Learned estimates of DFT results for materials that may not exist:

At the ML-r²SCAN level, Sc$_{3}$Tl$_{3}$N$_{2}$O$_{2}$F$_{20}$ (P4/n, tetragonal) shows a r2SCAN electronic dielectric constant of 2.5. According to ML-HSE06, AlIrV$_{2}$O$_{8}$ (C2/m, monoclinic) has a high-frequency relative permittivity of 4.8. According to ML-r²SCAN, AlGaSiO5 (Cm) has a high-frequency relative permittivity of 3.0. According to ML-HSE06, Co3SiO4 (I-42m) has a high-frequency relative permittivity of 4.2. According to ML-HSE06, AcGaSe$_{3}$ (Pna2$_{1}$, orthorhombic) has a high-frequency relative permittivity of 6.6. At the ML-HSE06 level, SrBi$_{2}$SiO$_{6}$ (Cmc2$_{1}$, orthorhombic) shows a high-frequency relative permittivity of 4.1. According to ML-r²SCAN, MgCaO$_{2}$ (C2/c, monoclinic) has a high-frequency relative permittivity of 3.3. According to ML-r²SCAN, Be$_{6}$CdHgO$_{8}$ (Pc, monoclinic) has a high-frequency relative permittivity of 3.9. At the ML-HSE06 level, Ra$_{2}$OBr$_{2}$ (Ibam, orthorhombic) shows a high-frequency relative permittivity of 3.2. At the ML-r²SCAN level, LiTmO2 (I41/amd) shows a high-frequency relative permittivity of 3.6. According to ML-HSE06, NiCeO$_{3}$ (Imma, orthorhombic) has a high-frequency relative permittivity of 6.1. At the ML-HSE06 level, CuMnCs2 (Pmmn) shows a high-frequency relative permittivity of 6.1. According to ML-HSE06, mullite-type Bi$_{2}$Ga$_{4}$O$_{9}$ has a high-frequency relative permittivity of 4.0. At the ML-r²SCAN level, SrSnSe$_{2}$ (Pm, monoclinic) shows a high-frequency relative permittivity of 11. According to ML-HSE06, VInP2O7 (I4/mmm) has a high-frequency relative permittivity of 3.1. According to ML-HSEsol, BaVSe$_{4}$ (P1, triclinic) has a high-frequency relative permittivity of 8. At the ML-HSE06 level, ferrous dihydrogen pyrophosphate (FeH$_{2}$P$_{2}$O$_{7}$) (C2/c, monoclinic) shows a high-frequency relative permittivity of 2.6. According to ML-HSE06, C$_{16}$H$_{16}$N$_{2}$OS (P-1, triclinic) has a high-frequency relative permittivity of 3.0. At the ML-HSE06 level, Ce$_{3}$O$_{4}$Br (F-43m, cubic) shows a high-frequency relative permittivity of 4.2. According to ML-HSE06, Cu$_{2}$ZnF$_{8}$ (P2$_{1}$/c, monoclinic) has a high-frequency relative permittivity of 2.8. According to ML-r²SCAN, Sc$_{4}$Ti$_{3}$Se$_{6}$S$_{6}$ (P-1, triclinic) has a r2SCAN electronic dielectric constant of 12. At the ML-r²SCAN level, SrGe(BO3)2 (R-3) shows a high-frequency relative permittivity of 3.0. At the ML-HSE06 level, Zn$_{3}$C$_{2}$SeO$_{9}$ (Pnnm, orthorhombic) shows a high-frequency relative permittivity of 3.2. According to ML-r²SCAN, FrNbSe$_{2}$ (R3, rhombohedral) has a r2SCAN electronic dielectric constant of 10. At the ML-r²SCAN level, C$_{23}$H$_{24}$Cl$_{2}$CoN$_{5}$O$_{2}$P (P1, triclinic) shows a r2SCAN electronic dielectric constant of 2.9. At the ML-r²SCAN level, Y$_{2}$Cu$_{2}$Se$_{3}$ (C2/m, monoclinic) shows a r2SCAN electronic dielectric constant of 10. At the ML-r²SCAN level, Mg$_{7}$Zn$_{4}$F$_{22}$ (Pa-3, cubic) shows a high-frequency relative permittivity of 2.1. According to ML-r²SCAN, Al$_{2}$SnO$_{5}$ (Pbam, orthorhombic) has a r2SCAN electronic dielectric constant of 3.4. At the ML-r²SCAN level, Sr$_{9}$Hg$_{2}$Se$_{9}$ (Cmmm, orthorhombic) shows a r2SCAN electronic dielectric constant of 5.4. At the ML-r²SCAN level, RbLi2NiO2 (I4mm) shows a high-frequency relative permittivity of 3.9. According to ML-HSE06, Ba$_{24}$Sr$_{7}$GeO$_{32}$ (R3m, rhombohedral) has a high-frequency relative permittivity of 3.7. According to ML-r²SCAN, La$_{3}$SiN$_{3}$Se$_{2}$ (R-3, rhombohedral) has a r2SCAN electronic dielectric constant of 6.6.